Machine-learning estimates, not calculations

[surrogate r2SCAN+rVV10] Ce(111)/anti-CdI2-type Nb2C(01−12) (remark: this method has passed no lab check, and failed one on pairs that react): separation work = 2.92 J/m2
[surrogate r2SCAN+rVV10] P63/mmc Tl(0001) on P-6m2 TaN(10-11): ideal work of separation (W_sep) = 2.17 J/m2
[surrogate r2SCAN+rVV10] tetragonal Nb3B2(110)/hexagonal ZnO(0001)A interface (remark: this method failed a lab check: work of separation): ideal work of separation (W_sep) = 3.78 J/m2
[surrogate r2SCAN+rVV10] I4/mmm NbPd3(112) on F-43m ZnS(110) (remark: this method failed a lab check: work of separation): ideal work of separation (W_sep) = 1.75 J/m2
[surrogate r2SCAN+rVV10] D022 NbGa3(112)/rhombohedral CaCN2(01-12) interface (remark: this method failed a lab check: work of separation): ideal work of separation (W_sep) = 0.85 J/m2
[surrogate r2SCAN+rVV10] hexagonal BN(0001)/rhombohedral Sb2Te2Se(0001) interface: ideal work of separation (W_sep) = 0.29 J/m2
[surrogate r2SCAN+rVV10] cubic Fe(110)/hexagonal Ni3N(10-11) interface: ideal work of separation (W_sep) = 4.15 J/m2
[surrogate r2SCAN+rVV10] cubic ScPt(110)/chalcopyrite AgAlTe2(101) interface (remark: this method failed a lab check: work of separation): ideal work of separation (W_sep) = 1.37 J/m2
[surrogate r2SCAN+rVV10] Fm-3m KCl(100) on Pnma AlO2H(100): ideal work of separation (W_sep) = 0.41 J/m2
[surrogate r2SCAN+rVV10] TaN(10-10) (P-6m2)/L12 NbIr3(111) interface: ideal work of separation (W_sep) = 2.59 J/m2
[surrogate r2SCAN+rVV10] orthorhombic V3B4(110)/C15 YNi2(111) interface: ideal work of separation (W_sep) = 3.75 J/m2
[surrogate r2SCAN+rVV10] perovskite LaLuO3(100)/cubic AlAs(110) interface: ideal work of separation (W_sep) = 2.02 J/m2
[surrogate r2SCAN+rVV10] P63/mmc Cd(0001) on I-42d CuAlTe2(001) (remark: this method failed a lab check: work of separation): ideal work of separation (W_sep) = 0.36 J/m2
[surrogate r2SCAN+rVV10] cubic TiN(100)/rocksaline MgMoN2(0001) interface (remark: this method failed a lab check: work of separation): ideal work of separation (W_sep) = 1.54 J/m2
[surrogate r2SCAN+rVV10] P63/mmc Re(0001) on P-4m2 AlInP2(112) [zincblende (110)] (remark: this method failed a lab check: work of separation): ideal work of separation (W_sep) = 2.93 J/m2
[surrogate r2SCAN+rVV10] tetragonal PdHg(101)/antiperovskite Ti3InN(100) interface: ideal work of separation (W_sep) = 2.49 J/m2